# Surrogate-model predictions for known or invented materials

Calculations on a (100)-oriented surface of Na2Zr3O6(O2) (Immm) with ML-r2SCAN meta-GGA yield a VBM depth below vacuum of 4.8 eV.
Calculations on amorphous Si78Ca22 oxynitride with 18% N with ML-r2SCAN+rVV10 (remark: a learned potential made the glass) yield a Young's modulus of elasticity of 87 GPa.